Rough figures, taken from calculations and perturbed at random

formula; symmetry; case; theory; remark; result
sapphire (aluminum(III) oxide); -; hydrogen–hydrogen defect pair (H_i–H_i); approximate HSE; a lower state of H_i–H_i(+3) may be missing; pairing energy (positive = bound) for (H_i-H_i)[+3] from H_i[+1] + H_i[+1] + h⁺ 1.05 eV
monoclinic HfO2; P21/c; vacancy of O next to a vacancy of O; approximate HSE; -; (+2/+1) defect level below the bottom of the conduction band 2.42 eV